Properties predicted by machine learning for possibly hypothetical materials.

[ML-r2SCAN meta-GGA] ruthenium containing dissolved thallium at 600 kelvin: free energy of segregation to grain boundaries = -0.96 eV
[ML-r2SCAN meta-GGA] aluminum containing dissolved carbon at 650 kelvin: free energy of segregation to grain boundaries = -0.47 eV
[ML-r2SCAN meta-GGA] V in Al at 450 K: free energy of segregation to grain boundaries = -0.23 eV
[ML-r2SCAN meta-GGA] copper containing dissolved chromium at 900 kelvin: free energy of segregation to grain boundaries = -0.30 eV
[ML-r2SCAN meta-GGA] S in Cu at 650 K: free energy of segregation to grain boundaries = -0.97 eV
[ML-r2SCAN meta-GGA] ruthenium containing dissolved nitrogen at 800 kelvin: free energy of segregation to grain boundaries = -1.10 eV
[ML-r2SCAN meta-GGA] copper containing dissolved calcium at 700 kelvin: free energy of segregation to grain boundaries = -1.35 eV
[ML-r2SCAN meta-GGA] S in Ni at 900 K: free energy of segregation to grain boundaries = -1.19 eV
[ML-r2SCAN meta-GGA] nickel containing dissolved scandium at 600 kelvin: free energy of segregation to grain boundaries = -0.94 eV
[ML-r2SCAN meta-GGA] iridium containing dissolved selenium at 700 kelvin: free energy of segregation to grain boundaries = -1.38 eV
[ML-r2SCAN meta-GGA] Zr in Ag at 400 K: free energy of segregation to grain boundaries = -0.19 eV
[ML-r2SCAN meta-GGA] nickel containing dissolved fluorine at 550 kelvin: free energy of segregation to grain boundaries = -1.46 eV
[ML-r2SCAN meta-GGA] aluminum containing dissolved tungsten at 900 kelvin: free energy of segregation to grain boundaries = -0.34 eV
[ML-r2SCAN meta-GGA] Si in Pd at 450 K: free energy of segregation to grain boundaries = -0.95 eV
[ML-r2SCAN meta-GGA] tungsten containing dissolved osmium at 550 kelvin: free energy of segregation to grain boundaries = -1.24 eV
[ML-r2SCAN meta-GGA] tungsten containing dissolved technetium at 750 kelvin: free energy of segregation to grain boundaries = -0.60 eV